# Surrogate-model predictions for known or invented materials

Crystal; Space group; Functional; Remark; Estimated band gap [eV]
Y16C7NS8; P-1, no. 2; ML-HSE06; -; 0.00
Ni5As3; C2/c, no. 15; ML-HSE06+D3; -; 0.00
C9H9N3O5; P-1, no. 2; ML-HSE06; -; 3.05
LiGe2PSe4; Pmn21; ML-HSE06; -; 1.40
Al2NdLaO6; R32, no. 155; ML-G0W0 with spin-orbit coupling; 4f levels left out; 6.27
ZnBaOTe; P3m1, no. 156; ML-HSE06; -; 2.80
KRbH8Au2O8; P-1, no. 2; ML-G0W0 with spin-orbit coupling; -; 5.29
Al2CdGeAs4; Fdd2, no. 43; ML-HSE06; -; 1.51
NiGeO4; Cmmm, no. 65; ML-HSE06; -; 1.08
Co5H5S2O3F5; P21, no. 4; ML-HSE06; -; 3.65
CuKCl3; Ibam, no. 72; ML-HSE06; -; 2.59
Au4Co3Th3; I-43d, no. 220; ML-HSE06; -; 0.00
Pd2Ca2Sr8Ba3S2; Cm, no. 8; ML-HSE06; -; 0.00
SrTl3Na3Br8; R-3m, no. 166; ML-HSE06; -; 4.02
SnCs4SiSe6; P1, no. 1; ML-HSE06; -; 2.90
Cr2ZrGeS6; P2; ML-HSE06; -; 0.99
HfMgAgO4; Imma, no. 74; ML-HSE06; -; 1.35
Mo2BiO7; Pnma, no. 62; ML-HSE06; -; 0.00
Mn5HgK2Rb2Te8; Pba2, no. 32; ML-HSE06; -; 2.07
NaICl4; C2/c; ML-HSE06; -; 3.31
Zn16Mg2Te15Se2; C2/c, no. 15; ML-HSE06; -; 1.88
AgLiGeO2; P42/mnm, no. 136; ML-HSE06; -; 0.52
F8H15AlN4O8P2; P-1; ML-HSE06; -; 7.04
V3LaO9; C2221, no. 20; ML-DD-r2SCANH with spin-orbit coupling; -; 5.41
C14H14CuN4O6; P-1, no. 2; ML-HSE06; -; 3.76
Rb2AgTaSe4; Fddd; ML-HSE06; -; 2.96
Mg4SnGe2Au2Cl2O10; P-3; ML-GW (G₀W₀@r2SCAN); -; 2.93
MgB16N16; P3m1, no. 156; ML-HSE06; -; 2.58
Ni3EuTi8F40; Cm; ML-PBE0; -; 2.17
Np2PdBaTe4; Cmcm, no. 63; ML-HSE06; -; 0.08
Hf8Th4PaTa2O30; C2/c; ML-HSE06; -; 1.49
Ba4MgHf3O11; Pmmm; ML-HSE06; -; 4.83